- Ce(001) on MoB(110) (α-MoB structure): ML-r2SCAN+rVV10 (remark: this method failed a lab check) equilibrium contact angle 1 °
- Al4CdSb4Se (R3m): ML-r2SCAN vibrational free energy at 200 K 7.0 meV atom⁻¹
- AlGaAs (Al fraction 0.75)/Zn0.875Mg0.125S0.1875Se0.8125 interface on GaAs(001): ML-HSE06+SOC estimated bandgap of Al0.75Ga0.25As 1.99 eV
- Ag2In2STe3 (C2), Cr incorporated on the In sublattice (CrIn), Δμ at the growth limit of lowest defect ΔH_f: ML-r2SCAN+rVV10 with HSE06 band edges (remark: further charges may be stable) formation energy at the VBM for charge state +2 1.85 eV
- AgF6O2PSe (P21/c): ML-r2SCAN E 19.1 GPa
- CoInO(PO4) (Pnma): ML-HSE06 reflectance in the transparent region below the gap 0.081
- Co8Mg3Zr (P3m1): ML-r2SCAN Debye temperature 361 K
- MgSb2Te4 (C2/m), 300 K: ML-r2SCAN+rVV10 upper cut-off frequency enclosing 50% of the integrated spectral thermal conductivity κ(ω) 29.9 cm-1
- Y3Pd4In2 (C2/m): ML-r2SCAN lowest unscreened intraband plasma energy over electric-field directions 2.75 eV
- As3Ca8P4Pb2Yb6 (R-3m): ML-r2SCAN reflectivity at 633 nm 30.9 %
- Ag2BeNb4O8 (R-3m): ML-DD-r2SCANH with spin-orbit coupling DD-r²SCANH direct–fundamental gap difference E_g,dir − E_g 0.135 eV
- TaNi2 (110)/tetragonal ZrO2 (001) interface: ML-r2SCAN+rVV10 with HSE06 band edges (remark: this method failed a lab check) hole injection barrier 4.42 eV